* Sr5B3O9Br [C222_1], hydrogen interstitial, under the most favorable growth conditions for the defect: ML-r²SCAN with HSE06 band edges (remark: further charges may be stable) defect formation energy E^f for a mid-gap Fermi level 1.35 eV
* CrGd2O6 [Pnma], substitutional sulfur impurity at the oxygen site: an ML model of the study of a defect (r²SCAN, against HSE06's band edges) (remark: further charges may be stable) defect formation energy at mid-gap under the most favorable growth conditions 2.55 eV
* AlBi3Ge2Se8 [C2/m], substitutional gallium impurity at the germanium site, under the most favorable growth conditions for the defect: ML-r²SCAN+rVV10 with HSE06 band edges (remark: further charges may be stable) defect formation energy E^f for a mid-gap Fermi level 0.53 eV
* SnMgCu2Se4 [I-4], substitutional hydrogen impurity at the selenium site, under the most favorable growth conditions for the defect: ML-r²SCAN with HSE06 band edges (remark: further charges may be stable) defect formation energy E^f for a mid-gap Fermi level 1.69 eV
* SnHfO4 [Cmmm], lithium interstitial: an ML model of the study of a defect (r²SCAN, against HSE06's band edges) (remark: further charges may be stable) defect formation energy at mid-gap under the most favorable growth conditions -0.27 eV
* Cu2CdSnSe2S2 [C2], Fr on Cd's site, in the growth that favours it most: ML-r²SCAN with HSE06 band edges (remark: further charges may be stable) defect formation energy E^f for a mid-gap Fermi level 2.30 eV
* Nb2MgO6 [P4_2/mnm], oxygen vacancy, under the most favorable growth conditions for the defect: ML-r²SCAN with HSE06 band edges (remark: further charges may be stable) defect formation energy E^f for a mid-gap Fermi level -0.90 eV
* Sc4La6Se15 [Pmc2_1], substitutional zirconium impurity at the scandium site: an ML model of the study of a defect (r²SCAN, against HSE06's band edges, with one trapped carrier's self-interaction removed) (remark: further charges may be stable) defect formation energy at mid-gap under the most favorable growth conditions -0.23 eV
* BeCd3Te4 [I-42m], beryllium self-interstitial, under the most favorable growth conditions for the defect: ML-r²SCAN+rVV10 with HSE06 band edges (remark: further charges may be stable) defect formation energy E^f for a mid-gap Fermi level 2.27 eV
* HfSr4SiO8 [Cmmm], hafnium-on-silicon antisite, under the most favorable growth conditions for the defect: ML-r²SCAN with HSE06 band edges (remark: further charges may be stable) defect formation energy E^f for a mid-gap Fermi level -0.33 eV
* TlVO9Cr2 [P2_12_12_1], oxygen vacancy, under the most favorable growth conditions for the defect: ML-r²SCAN with HSE06 band edges (remark: further charges may be stable) defect formation energy E^f for a mid-gap Fermi level 0.37 eV
* Ba2In5P5 [Pnma], Se on P's site, in the growth that favours it most: ML-r²SCAN+rVV10 with HSE06 band edges (remark: further charges may be stable) defect formation energy E^f for a mid-gap Fermi level 1.08 eV
* Na3BN2 [P2_1/c], boron-on-nitrogen antisite, under the most favorable growth conditions for the defect: ML-r²SCAN with HSE06 band edges (remark: further charges may be stable) defect formation energy E^f for a mid-gap Fermi level 3.12 eV
* TiGa4O8 [C2/m], mercury interstitial: an ML model of the study of a defect (r²SCAN, against HSE06's band edges, with one trapped carrier's self-interaction removed) (remark: further charges may be stable) defect formation energy at mid-gap under the most favorable growth conditions 0.81 eV
* AcCl3 [P6_3/m], substitutional dysprosium impurity at the actinium site, under the most favorable growth conditions for the defect: ML-r²SCAN+rVV10 with HSE06 band edges (remark: further charges may be stable) defect formation energy E^f for a mid-gap Fermi level 0.44 eV
* Mg3Ba2F10 [C2/m], substitutional sulfur impurity at the fluorine site, under the most favorable growth conditions for the defect: ML-r²SCAN with HSE06 band edges (remark: further charges may be stable) defect formation energy E^f for a mid-gap Fermi level 2.95 eV
* Sn2HgMgAs4 [I-4], substitutional manganese impurity at the tin site, under the most favorable growth conditions for the defect: ML-r²SCAN+rVV10 with HSE06 band edges (remark: further charges may be stable) defect formation energy E^f for a mid-gap Fermi level 1.37 eV
* V2CaO6 [C2/m], substitutional tungsten impurity at the vanadium site, under the most favorable growth conditions for the defect: ML-r²SCAN with HSE06 band edges (remark: further charges may be stable) defect formation energy E^f for a mid-gap Fermi level 0.14 eV
* SmKSe2 [R-3m], samarium vacancy, under the most favorable growth conditions for the defect: ML-r²SCAN+rVV10 with HSE06 band edges (remark: further charges may be stable) defect formation energy E^f for a mid-gap Fermi level 2.13 eV
* Ga2MgS4 [Fd-3m], gallium vacancy, under the most favorable growth conditions for the defect: ML-r²SCAN with HSE06 band edges (remark: further charges may be stable) defect formation energy E^f for a mid-gap Fermi level 2.52 eV
* Ba5Si2N6 [C2/c], substitutional phosphorus impurity at the silicon site: an ML model of the study of a defect (r²SCAN, against HSE06's band edges) (remark: further charges may be stable) defect formation energy at mid-gap under the most favorable growth conditions -0.20 eV
* C18H16N14O2Zn [P-1], hydrogen vacancy, under the most favorable growth conditions for the defect: ML-r²SCAN+rVV10 with HSE06 band edges (remark: further charges may be stable) defect formation energy E^f for a mid-gap Fermi level 1.62 eV
* W4Sn3S11 [P-3], substitutional tantalum impurity at the tungsten site, under the most favorable growth conditions for the defect: ML-r²SCAN with HSE06 band edges (remark: further charges may be stable) defect formation energy E^f for a mid-gap Fermi level -0.35 eV
* MgSnO3 [R3c], interstitial Br: an ML model of the study of a defect (r²SCAN, against HSE06's band edges) (remark: further charges may be stable) defect formation energy at mid-gap under the most favorable growth conditions 7.29 eV